ML estimates

ML-r2SCAN meta-GGA run on francium sodium calcium fluoride (Fr2NaCaF6) (Fm-3m, #225) finished: minimum reflectance of the dip = 2.4 %
ML-r²SCAN + SOC run on magnesium rhodium oxide (MgRh2O4) (Fd-3m, #227) finished: coefficient α of the SOC-induced valence-band spin splitting = 0.0000 eV Å